Neural-network predictions for real and hypothetical materials.

Within ML-r2SCAN+rVV10, 2L-NbOBr2 (remark: this method failed a lab check) is found to have a work of separation of 0.226 J/m².
bilayer CaSO3 was studied in ML-r2SCAN+rVV10 (remark: this method failed a lab check), where its work of separation equals 0.302 J/m².
2L-CoAl2Se4 was studied in ML-r2SCAN+rVV10 (remark: this method failed a lab check), where its work of separation equals 0.263 J/m².
Within ML-r2SCAN+rVV10, bilayer TaCl2 (remark: this method failed a lab check) is found to have a work of separation of 0.241 J/m².